Predictions of a model fitted to DFT for real and hypothetical materials (not first-principles results)

monoclinic Be2Al4Sn2Se11O [#3] by ML-r2SCAN+rVV10 shifted to the HSE06 gap → ideal solar cell efficiency for a 0.5 μm thick absorber with direct absorption only 18.8 %
monoclinic SrCa2SnTe4 [#8] by ML-r2SCAN → ⟨ħω_LO⟩ 15.8 meV
LaRu2Ga3 [Cmcm] by ML-r2SCAN → best-axis ρλ 14.4 ×10⁻¹⁶ Ω m²
In3AgSe15S2 [Pnma] by ML-r2SCAN+rVV10 → energy separation ΔE to the next valence band 0.001 eV